Rough figures, taken from calculations and perturbed at random.

In the approximate r2SCAN meta-GGA description of C on O's site next to Sn on Hf's site in monoclinic HfO2 (P21/c), the lowest energy found relative to the nearest pair (charge -2, 4.45 Å apart) is about 0.81 eV.
Result for substitutional Zr on the Al site complexed with substitutional S on the N site in wurtzite AlN, approximate r2SCAN meta-GGA level, lowest energy found relative to the nearest pair (charge +2, 3.08 Å apart): -0.58 eV.
As for substitutional Ca on the Ga site complexed with substitutional Al on the Ga site in wurtzite GaN (P63mc, no. 186), the lowest energy found relative to the nearest pair (charge -1, 4.5 Å apart) with approximate r2SCAN meta-GGA comes out at 0.03 eV.
Next is substitutional Mg on the Ga site complexed with substitutional F on the N site in hexagonal GaN, where approximate r2SCAN meta-GGA puts the lowest energy found relative to the nearest pair (charge +1, 3.73 Å apart) at about 0.8 eV.
Modelling Al on Ge's site next to B on Ge's site in diamond-cubic Ge (Fd-3m) with approximate r2SCAN meta-GGA, one finds that the lowest energy found relative to the nearest pair (charge -2, 4.71 Å apart) is -0.07 eV.
For a Ga vacancy complexed with substitutional B on the Ga site in wurtzite GaN (P63mc, no. 186) (remark: B_Ga–v_Ga can rearrange into a lower defect), the lowest energy found relative to the nearest pair (charge -3, 4.5 Å apart) expected from approximate r2SCAN meta-GGA is about 0.38 eV.
Result for N on O's site next to Sc on Zr's site in monoclinic ZrO2 (P21/c), approximate r2SCAN meta-GGA level, lowest energy found relative to the nearest pair (charge -2, 4.52 Å apart): about -0.2 eV.
If you need the lowest energy found relative to the nearest pair (charge -2, 5.68 Å apart) for substitutional Al complexed with substitutional Al in Ge-I, approximate r2SCAN meta-GGA gives -0.51 eV.
In the case of substitutional Ti on the Al site complexed with substitutional Ge on the Al site in w-AlN, the lowest energy found relative to the nearest pair (charge +2, 4.37 Å apart) from approximate r2SCAN meta-GGA is about -0.29 eV.
In the case of a N vacancy complexed with substitutional C on the Ga site in wurtzite GaN (P63mc, no. 186) (remark: C_Ga–v_N can rearrange into a lower defect), the lowest energy found relative to the nearest pair (charge +4, 4.54 Å apart) from approximate r2SCAN meta-GGA is 1.8 eV.
Evaluating the lowest energy found relative to the nearest pair (charge -3, 4.49 Å apart) for substitutional In on the Hf site complexed with substitutional C on the O site in monoclinic HfO2 with approximate r2SCAN meta-GGA gives about 0.43 eV.
Note on C on S's site next to Re on Mo's site in 2H-MoS2 (P63/mmc): lowest energy found relative to the nearest pair (charge -1, 3.98 Å apart) with approximate r2SCAN meta-GGA is 0.17 eV.
The lowest energy found relative to the nearest pair (charge +2, 4.98 Å apart) that approximate r2SCAN meta-GGA assigns to Mo on In's site next to N on O's site in bixbyite In2O3 (Ia-3) is 1.4 eV.
